Estimates for ideal, clean interfaces

- R-3m Bi4Se3(0001) on Fm-3m ScS(100): ML-estimated r²SCAN+rVV10 work of separation 0.7 J/m²
- P63/mmc Ti2AlC(0001) on R-3m Ti5Al2C3(0001): ML-estimated r²SCAN+rVV10 work of separation 4.7 J/m²
- Si2N2O(110) (Cmc2_1)/PtF4(010) (Fdd2) stack: ML-estimated r²SCAN+rVV10 work of separation 2.7 J/m²
- Ir2P(100) (Fm-3m)/LaRh(010) (Cmcm) stack: ML-estimated r²SCAN+rVV10 work of separation 3.8 J/m²
- CoSi(100) (P2_13)/SnS2(0001) (P-3m1) stack: ML-estimated r²SCAN+rVV10 (remark: this method failed a lab check: work of separation) work of separation 1 J/m²
- NbIr3(100) (Pm-3m)/MgAu(110) (Pm-3m) stack: ML-estimated r²SCAN+rVV10 work of separation 3.4 J/m²
- NdB6(111) (Pm-3m)/SrGeTeO6(0001) (P312) stack: ML-estimated r²SCAN+rVV10 (remark: this method failed a lab check: work of separation) work of separation 0.9 J/m²
- YB2(10-11) (P6/mmm)/Ga2O3(01-12) (R-3c) stack: ML-estimated r²SCAN+rVV10 (remark: this method failed a lab check: work of separation) work of separation 2.2 J/m²
- Im-3m Na(100) on P2/c ZnWO4(010): ML-estimated r²SCAN+rVV10 (remark: this method failed a lab check: work of separation) work of separation 0.7 J/m²
- Fm-3m Co2MnGa(110) on P63/mmc Ta4AlC3(0001): ML-estimated r²SCAN+rVV10 work of separation 4.8 J/m²
- CaNb2O4(011) (Pbcm)/ScAlN2(110) (Pmc2_1) [wurtzite (10-10)] stack: ML-estimated r²SCAN+rVV10 work of separation 2.4 J/m²
- LuMg(100) (Pm-3m)/4H SiC(11-20) stack: ML-estimated r²SCAN+rVV10 (remark: this method failed a lab check: work of separation) work of separation 3.6 J/m²
- Si-terminated A15-type Mo3Si(110) covered by Os(0001): ML-estimated r²SCAN+rVV10 (remark: this method has passed no lab check, and failed one on pairs that react) work of separation 5.1 J/m²
- Fm-3m HfB12(111) on Fm-3m LaN(100): ML-estimated r²SCAN+rVV10 (remark: this method failed a lab check: work of separation) work of separation 2.7 J/m²
- CaSnO3(001) (Pnma)/ZnF2(100) (P4_2/mnm) stack: ML-estimated r²SCAN+rVV10 work of separation 2 J/m²
- Fm-3m TiN(100) on I-42m V3S(110): ML-estimated r²SCAN+rVV10 work of separation 2.2 J/m²
- MnO2(100) (P4_2/mnm)/SrS(100) (Fm-3m) stack: ML-estimated r²SCAN+rVV10 work of separation 1 J/m²
- P4/mmm Sr2Nb5O9(001) on P4/nmm AgLaOS(001): ML-estimated r²SCAN+rVV10 (remark: this method failed a lab check: work of separation) work of separation 1.5 J/m²
- Hf5Si3(0001) (P6_3/mcm)/WC(11-20) (P-6m2) stack: ML-estimated r²SCAN+rVV10 work of separation 4.2 J/m²
- Pm-3m HoTl(111) on Fddd BaAu2P4(001): ML-estimated r²SCAN+rVV10 (remark: this method failed a lab check: work of separation) work of separation 2.2 J/m²
- tugarinovite-type MoO2(−101) covered by Rh(111): ML-estimated r²SCAN+rVV10 (remark: this method has passed no lab check, and failed one on pairs that react) work of separation 1.9 J/m²
- Tm(0001) (P6_3/mmc)/ZrO2(110) (P2_1/c) stack: ML-estimated r²SCAN+rVV10 (remark: this method failed a lab check: work of separation) work of separation 2.2 J/m²
- sinoite-type Si2N2O(010) covered by Zn(0001): ML-estimated r²SCAN+rVV10 (remark: this method failed its lab check) work of separation 1.2 J/m²
- YVO4(100) (I4_1/amd)/HfS2(0001) (P-3m1) stack: ML-estimated r²SCAN+rVV10 work of separation 0.3 J/m²